A fitted model's guesses for materials that may not exist (not simulated directly)

A neutral gallium monovacancy (VGa) in B3GaMo2W [Cmcm, orthorhombic] (Ga-rich) was studied in ML-DFT (r2SCAN), where its formation energy equals 0.0 eV.
AlCrLu2Se6 [C2/c, monoclinic] was studied in ML-DFT (r2SCAN), where its hole mass equals 0.7 m_e.
the junction between In0.5Al0.3125Ga0.1875As and Hg0.5Zn0.3125Cd0.0625Mg0.125S, coherently strained to (110)-oriented GaAs was studied in ML-HSE06 + SOC (remark: this method failed a lab check), where its hole barrier from the first layer into the second equals 1.1 eV.
Ag5Ba2GaMgSc3 [P-421m, tetragonal] was studied in ML-DFT (r2SCAN), where its plasma frequency equals 2.8 eV.
Within ML-DFT (r2SCAN), Ag/Y site exchange in Ag8Ga4Y [I4/mmm, tetragonal] (charge: 0) is found to have an energy to exchange two nearby atoms of 1.2 eV.
amorphous Bi55La24Hf21 oxide was studied in ML-r²SCAN with HSE06's shift (remark: a learned potential made the glass; this method failed a lab check), where its estimated Tauc gap equals 3.3 eV.
the junction between In0.3125Al0.375Ga0.3125Sb and Mg0.1875Cd0.8125Te, coherently strained to (001)-oriented InAs was studied in ML-HSE06 + SOC (remark: this method failed a lab check), where its hole barrier from the first layer into the second equals 0.7 eV.
A neutral O vacancy in NaLaPtO3 [P-1] (O-rich) was studied in ML-DFT (r2SCAN), where its formation energy equals 3.3 eV.